Approximate values from a learned model for possibly hypothetical materials (not calculations)

Within ML-r2SCAN+U, a neutral O vacancy in ZnNi7Al16O32 (space group Cm) (O-rich) is found to have a formation energy E_f of 5.49 eV.
Within ML-r2SCAN+U, a neutral O vacancy in RbNi4(PO4)3 (space group Pnnm) (O-rich) is found to have a formation energy E_f of 4.72 eV.
A neutral yttrium vacancy defect (Vac_Y) in YGaO2S (space group Cmc21) (Y-rich) was studied in ML-r2SCAN meta-GGA, where its formation energy E_f equals 12.49 eV.
Within ML-r2SCAN+rVV10, a neutral Te vacancy in K9Zn5NaTe5 (space group P42/m) (Te-rich) is found to have a formation energy E_f of 4.05 eV.
A neutral nitrogen vacancy defect (Vac_N) in La4N3F3 (space group I213) (N-rich) was studied in ML-r2SCAN meta-GGA, where its formation energy E_f equals 3.34 eV.
A neutral O vacancy in Cs2Ca3MgO11 (space group P2) (O-rich) was studied in ML-r2SCAN meta-GGA, where its formation energy E_f equals 0.19 eV.
Within ML-r2SCAN meta-GGA, a neutral oxygen vacancy defect (Vac_O) in Ba8InSc3Nb4O24 (space group Pm-3m) (O-rich) is found to have a formation energy E_f of 5.30 eV.
A neutral oxygen vacancy defect (Vac_O) in Ti3O3N2 (space group Cmcm) (O-rich) was studied in ML-r2SCAN meta-GGA, where its formation energy E_f equals 5.04 eV.